Estimated by a model fitted to DFT

Within estimated r2SCAN+rVV10, Im-3m Na(100) on I-43d Y2C3(100) is found to have a work of separation per unit area of 0.8 J/m2. ZrIr₃(100) [Pm3̄m] with a FeNi₃(100) [Pm3̄m] overlayer was studied in estimated r2SCAN+rVV10, where its work of separation per unit area equals 5.08 J/m2. F-43m InP(110) on F-43m ZnTe(100) was studied in estimated r2SCAN+rVV10, where its work of separation per unit area equals 0.68 J/m2. B(011̄2) [R3̄m] with a ZnO(101̄0) [P6₃mc] overlayer was studied in estimated r2SCAN+rVV10, where its work of separation per unit area equals 3.08 J/m2. Within estimated r2SCAN+rVV10, LuN(100) [Fm3̄m] with an YPtSb(100) [F4̄3m] overlayer is found to have a work of separation per unit area of 1.22 J/m2. a Cd(0001) coating on TiSi-terminated Mn5Si3-structured Ti₅Si₃(0001) was studied in estimated r2SCAN+rVV10 (remark: this method has passed no lab check, and failed one on pairs that react), where its interface separation energy equals 1.78 J/m2. Fd-3m Ge(110) on P-4m2 HgCdTe2(100) [zincblende (110)] was studied in estimated r2SCAN+rVV10, where its work of separation per unit area equals 1.02 J/m2. BaAl₂Te₄(100) [P4/nbm] with an AuSn(101̄1) [P6₃/mmc] overlayer was studied in estimated r2SCAN+rVV10 (remark: this method failed a lab check: work of separation), where its work of separation per unit area equals 0.45 J/m2. LaRhO₃(110) [Pnma] with a SrAg₅(112̄1) [P6/mmm] overlayer was studied in estimated r2SCAN+rVV10 (remark: this method failed a lab check: work of separation), where its work of separation per unit area equals 1.98 J/m2. Within estimated r2SCAN+rVV10, I4/mcm Co2B(110) on P-6m2 MoC(10-10) is found to have a work of separation per unit area of 5.42 J/m2. R-3m Y2C(0001) on P63/mmc MnAs(10-10) was studied in estimated r2SCAN+rVV10, where its work of separation per unit area equals 2.33 J/m2. Within estimated r2SCAN+rVV10, AcH₂(111) [Fm3̄m] with a TiRu(110) [Pm3̄m] overlayer is found to have a work of separation per unit area of 2.25 J/m2. Within estimated r2SCAN+rVV10, InI(111) [Cmcm] with a Ru₂Si(001) [Pnma] overlayer (remark: this method failed a lab check: work of separation) is found to have a work of separation per unit area of 1.32 J/m2. Within estimated r2SCAN+rVV10, a Ce(111) coating on Ta-terminated TaN(101̄2) (tungsten carbide type) (remark: this method has passed no lab check, and failed one on pairs that react) is found to have an interface separation energy of 3.2 J/m2. LaOS(110) [Cmce] with a CaSO₄(100) [Cmcm] overlayer was studied in estimated r2SCAN+rVV10, where its work of separation per unit area equals 0.75 J/m2. Cc Ga2Se3(010) on Pnma MoO3(100) was studied in estimated r2SCAN+rVV10, where its work of separation per unit area equals 0.29 J/m2. BaF₂(111) [Fm3̄m] with a Li₃P(101̄0) [P6₃/mmc] overlayer was studied in estimated r2SCAN+rVV10, where its work of separation per unit area equals 0.77 J/m2. Pnma SrTa2O6(101) on Pnma CuSbS2(001) was studied in estimated r2SCAN+rVV10, where its work of separation per unit area equals 0.68 J/m2. a Zr(0001) coating on orthorhombic perovskite-structured SrSnO₃(001) was studied in estimated r2SCAN+rVV10 (remark: this method failed a lab check: a work of adhesion's change between two substrates), where its interface separation energy equals 4.63 J/m2. Within estimated r2SCAN+rVV10, P63/mmc Ti3Al(0001) on Pnma SrZnO2(100) (remark: this method failed a lab check: work of separation) is found to have a work of separation per unit area of 2.36 J/m2. Within estimated r2SCAN+rVV10, Im-3m W(100) on Pmmn Ag3Sn(001) is found to have a work of separation per unit area of 3.39 J/m2. Within estimated r2SCAN+rVV10, TiRu(110) [Pm3̄m] with a TaB(111) [Cmcm] overlayer is found to have a work of separation per unit area of 4.72 J/m2. Within estimated r2SCAN+rVV10, P6/mmm ScB2(0001) on I41/amd Sn(110) is found to have a work of separation per unit area of 2.66 J/m2. Within estimated r2SCAN+rVV10, YGe(001) [Cmcm] with a PtSi(101) [Pnma] overlayer is found to have a work of separation per unit area of 2.15 J/m2. P6/mmm LaZn5(11-21) on Cmcm NbB(010) was studied in estimated r2SCAN+rVV10, where its work of separation per unit area equals 3.44 J/m2. Mg(101̄1) [P6₃/mmc] with a Pt(110) [Fm3̄m] overlayer was studied in estimated r2SCAN+rVV10, where its work of separation per unit area equals 4.26 J/m2. YPd₃(111) [Pm3̄m] with a W₂C(010) [Pbcn] overlayer was studied in estimated r2SCAN+rVV10, where its work of separation per unit area equals 3.89 J/m2. Within estimated r2SCAN+rVV10, RuAl(110) on MgF2(101) (rutile structure) (remark: this method failed a lab check: a work of adhesion's change between two substrates) is found to have an interface separation energy of 0.63 J/m2. Within estimated r2SCAN+rVV10, Sb(0001) [R3̄m] with a Hf₂S(0001) [P6₃/mmc] overlayer is found to have a work of separation per unit area of 1.79 J/m2. Within estimated r2SCAN+rVV10, a V(110) coating on Nb-terminated aluminium diboride-structured NbB₂(0001) (remark: this method has passed no lab check, and failed one on pairs that react) is found to have an interface separation energy of 5.35 J/m2. Within estimated r2SCAN+rVV10, CaMg₂As₂(101̄1) [P3̄m1] with a PdCoO₂(011̄2) [R3̄m] overlayer (remark: this method failed a lab check: work of separation) is found to have a work of separation per unit area of 1.01 J/m2. Within estimated r2SCAN+rVV10, ZnS(110) [F4̄3m] with a TaTe₄(110) [P4/mcc] overlayer (remark: this method failed a lab check: work of separation) is found to have a work of separation per unit area of 0.24 J/m2.